Calculated results with some random noise added

Ga on Zr's site next to Mg on Zr's site in monoclinic ZrO2 in P21/c was studied in approximate HSE06, where its binding energy when E_F lies at the conduction band's bottom equals -0.12 eV.

Within approximate HSE06, the nearest-neighbour configuration of Ge occupying one Y site and O at an interstitial site in cubic Y2O3 in Ia-3 is found to have a reaction energy gain for Ge_Y(+1) + O_i(+1) → Ge_Y–O_i(+2) of 0.69 eV.

Within approximate HSE06, substitutional yttrium on the tin sublattice next to yttrium at a tin site in alpha-SnO is found to have a transition level below conduction band (+2/0) of 0.15 eV.

Within approximate HSE06, the Al_Si-N_O complex in hafnon, HfSiO4 (remark: the host may rearrange around Al_Si–N_O(+2)) is found to have a +3/+2 thermodynamic level (from VBM) of 2.16 eV.

Within approximate HSE06, a complex of Mg replacing an Al atom and Si substituting for Al in rhombohedral perovskite LaAlO3 is found to have a binding energy (positive if they attract) (between neutral defects) of 5.51 eV.

O at an interstitial site in the first coordination shell of Ge at a site normally held by Ga in β-Ga2O3 was studied in approximate HSE06, where its binding energy (positive if they attract) (Ge_Ga(+1) + O_i(+1) → Ge_Ga–O_i(+2)) equals -0.5 eV.

The first-neighbour pair formed by a single Ga vacancy and the Ge-on-Ga substitution in wurtzite GaN was studied in approximate HSE06, where its transition level for 0/-1 relative to the VBM equals 1.67 eV.

Interstitial F next to interstitial H in monoclinic HfO2 was studied in approximate HSE06 (remark: F_i–H_i can rearrange into a lower defect; F_i can rearrange into a lower defect), where its charge-conserving binding energy for F_i(-1) + H_i(+1) → F_i–H_i(0) equals 0.72 eV.

Within approximate HSE06, Zn substituting for Sn beside Ta at a Sn site in rutile SnO2 is found to have a thermodynamic 0/-1 level above the valence band of 0.72 eV.

Within approximate HSE06, a missing gallium atom beside substitutional zinc on the gallium sublattice in crystalline InGaZnO4, with Ga and Zn ordered in rows (remark: the host may rearrange around Zn_Ga–v_Ga(+2); Zn_Ga–v_Ga(+2) has rearranged away from the named sites; Zn_Ga–v_Ga(+1) can rearrange into a lower defect; the host may rearrange around Zn_Ga–v_Ga(+1)) is found to have a +2/+1 level relative to the VBM of 0.11 eV.

Within approximate HSE06, the Ge_Al substitutional defect next to a single Hf atom replacing Al in wurtzite AlN is found to have a position of the 0/-1 level above the VBM of 4.96 eV.

A complex of Mg occupying one Ga site and an empty As lattice site at nearest-neighbour separation in zinc-blende GaAs in F-43m was studied in approximate HSE06, where its depth of the -1/-2 level below the CBM equals 0.18 eV.

The 1NN complex of the F-on-O substitution with the H_i defect in ZrSiO4 in I41/amd was studied in approximate HSE06, where its binding energy of the 0 complex equals 1.47 eV.

Ag substituting for Cd directly beside a vacant Cd site in zinc-blende CdTe was studied in approximate HSE06 (remark: Ag_Cd–v_Cd can rearrange into a lower defect), where its energy released by the reaction Ag_Cd(-1) + v_Cd(-1) → Ag_Cd–v_Cd(-2) equals 0.59 eV.

Nitrogen replacing an oxygen atom paired with sulfur on the oxygen site in wurtzite ZnO was studied in approximate HSE06 (remark: N_O–S_O can rearrange into a lower defect), where its location of ε(+1/0) above the valence band edge equals 1.31 eV.

Within approximate HSE06, a nearest-neighbor pair of a Mg atom occupying a Si site and C in place of one N atom in β-Si3N4 (remark: C_N–Mg_Si can rearrange into a lower defect) is found to have an energy released by the reaction C_N(+1) + Mg_Si(-1) → C_N–Mg_Si(0) of 0.75 eV.

Cl on O moving with a neighbouring V_O in the +3 charge state in LiTaO3 (rhombohedral) was studied in approximate r2SCAN (remark: The guest and the vacancy have formal charges of one sign, so they may repel, and be kept together only by the definition), where its rate-limiting migration barrier (within the (0 0 1) plane) equals 1.22 eV.

A complex of nitrogen at an oxygen site and a lanthanum vacancy in hexagonal La2O3 was studied in approximate HSE06 (remark: N_O(+4) may not be converged), where its binding energy of the +1 complex equals 3.01 eV.

Within approximate HSE06, the In_Si-Te_Si pair in diamond cubic Si in Fd-3m is found to have a +1/0 thermodynamic level (from VBM) of 0.89 eV.

Within approximate HSE06, N on S's site next to a vacancy of Mo in molybdenite (MoS2) in P63/mmc (remark: N_S–v_Mo(-1) can rearrange into a lower defect; the host may rearrange around N_S–v_Mo(-2); N_S–v_Mo can rearrange into a lower defect) is found to have a position of the -1/-2 level above the VBM of 0.77 eV.

The 1NN complex of one C atom in place of a host Si atom with F occupying one C site in 4H-SiC in P63mc was studied in approximate HSE06, where its energy gain upon C_Si(0) + F_C(-1) → C_Si–F_C(-1) equals 2.59 eV.

The 1NN complex of a single Ga atom replacing Mg with Ga on the Mg sublattice in B1 MgO was studied in approximate HSE06, where its E_B (neutral) equals 0.78 eV.

Within approximate HSE06, the nearest-neighbour pair of a single N atom replacing P and a single H interstitial in zinc-blende GaP in F-43m is found to have a E(0/-1) − E_VBM of 1.79 eV.

The V_O-V_O pair in rutile GeO2 in P42/mnm was studied in approximate HSE06, where its binding energy evaluated at the conduction band's bottom equals 0.98 eV.